Estimated by a model fitted to DFT

{"compound": "BeO", "system": "interstitial S atoms in charge state 0, wurtzite", "method": "ML-r2SCAN", "long-range migration barrier [eV]": 1.48}
{"compound": "GeO2", "space_group": "P42/mnm", "system": "P interstitial in the +1 charge state, rutile", "method": "ML-estimated HSE06", "migration barrier [eV]": 1.51}
{"compound": "In2O3", "space_group": "Ia-3", "system": "H in interstitial configuration, q = -1, bixbyite", "method": "ML-predicted r2SCAN", "energy barrier for diffusion (excluding formation) [eV]": 1.43}
{"compound": "HfO2", "space_group": "Pca21", "system": "Y migration by the interstitial mechanism, polar orthorhombic, charge +1", "method": "estimated r2SCAN", "migration enthalpy [eV]": 2.23}
{"compound": "ZrSiO4", "system": "interstitially diffusing As carrying total charge +1, zircon-type", "method": "surrogate HSE06", "migration enthalpy [eV]": 0.67}
{"compound": "Al2O3", "system": "mobile interstitial Mn with charge +1, θ-phase", "method": "ML-estimated HSE06", "kinetic barrier to long-range diffusion [eV]": 0.31}
{"compound": "rutile TiO2", "system": "interstitial Ge atom, q = +2", "method": "estimated r2SCAN", "diffusion barrier [eV]": 0.88}
{"compound": "SiC", "space_group": "P63mc", "system": "Sn migration by the vacancy mechanism, 4H, on C's site, paired with a vacancy of C, charge -1", "method": "surrogate r2SCAN", "migration barrier [eV]": 4.98}
{"compound": "CdTe", "system": "N_Te-V_Te pair carrying total charge -1, zinc-blende", "method": "surrogate r2SCAN", "migration enthalpy [eV]": 2.06}
{"compound": "bulk hexagonal BN", "system": "Cr_i^+1", "method": "ML-predicted HSE06", "migration barrier [eV]": 0.24}
{"compound": "wurtzite GaN", "system": "Ru_i carrying total charge 0", "method": "ML-predicted r2SCAN", "long-range migration barrier [eV]": 1.62}
{"compound": "germanium", "system": "Mn in interstitial configuration [+2]", "method": "surrogate r2SCAN", "migration energy [eV]": 0.48}